Estimates from a network trained on simulations for real and hypothetical materials:

Ca2Cu3YO6 in P4/mmm was studied in ML-DFT (r2SCAN), where its mean field temperature equals 428 K.